## AlAs0.5P0.5/Al0.3125Ga0.6875As on GaAs(110)
ML-HSE06 with spin–orbit coupling results
remark: this method failed a lab check
electron barrier from the first layer into the second layer: 0.30 eV

## GaP1−xSbx (x = 0.8125)/InAs1−xPx (x = 0.5625) heterojunction, (001) orientation, at the in-plane lattice constant of In0.0625Ga0.9375Sb
ML-HSE06 with spin–orbit coupling results
remark: this method failed a lab check
electron barrier from the first layer into the second layer: -0.42 eV

## InxGa1−xAs (x = 0.125)/In0.1875Al0.5Ga0.3125As heterojunction, (001) orientation, at the in-plane lattice constant of InP
ML-HSE06 with spin–orbit coupling results
remark: this method failed a lab check
electron barrier from the first layer into the second layer: 0.47 eV

## AlxGa1−xAs (x = 0.5)/InxGa1−xAs (x = 0.125) heterojunction, (001) orientation, at the in-plane lattice constant of GaAs
ML-HSE06 with spin–orbit coupling results
remark: this method failed a lab check
electron barrier from the first layer into the second layer: -0.52 eV

## In0.1875Al0.6875Ga0.125As/GaAs0.875Sb0.125 on GaAs(110)
ML-HSE06 with spin–orbit coupling results
remark: this method failed a lab check
electron barrier from the first layer into the second layer: -0.17 eV

## Mg0.25Zn0.75O/GaN on ZnO(10−10)
ML-HSE06 with spin–orbit coupling results
remark: this method failed a lab check
electron barrier from the first layer into the second layer: -0.02 eV

## In0.4375Ga0.5625As0.3125P0.6875/In0.5625Ga0.4375As0.625P0.375 on GaAs0.125Sb0.875(001)
ML-HSE06 with spin–orbit coupling results
remark: this method failed a lab check
electron barrier from the first layer into the second layer: -0.16 eV

## Hg0.125Mg0.875S0.9375Te0.0625/Al0.6875Ga0.3125P0.25Sb0.75 heterojunction, (110) orientation, at the in-plane lattice constant of InP
ML-HSE06 with spin–orbit coupling results
remark: this method failed a lab check
electron barrier from the first layer into the second layer: 0.43 eV

## InAs0.375P0.625/In0.5Al0.375Ga0.125As on ZnS0.0625Te0.9375(001)
ML-HSE06 with spin–orbit coupling results
remark: this method failed a lab check
electron barrier from the first layer into the second layer: 0.21 eV

## InxGa1−xSb (x = 0.25)/In0.3125Al0.6875As0.375Sb0.625 heterojunction, (001) orientation, at the in-plane lattice constant of GaSb
ML-HSE06 with spin–orbit coupling results
remark: this method failed a lab check
electron barrier from the first layer into the second layer: 0.36 eV

## GaAs1−xSbx (x = 0.125)/In0.75Ga0.25As0.625P0.375 heterojunction, (001) orientation, at the in-plane lattice constant of AlAs0.375Sb0.625
ML-HSE06 with spin–orbit coupling results
remark: this method failed a lab check
electron barrier from the first layer into the second layer: -0.07 eV

## indium arsenide/In0.375Al0.625As0.9375P0.0625 heterojunction, (001) orientation, at the in-plane lattice constant of GaAs
ML-HSE06 with spin–orbit coupling results
remark: this method failed a lab check
electron barrier from the first layer into the second layer: 0.90 eV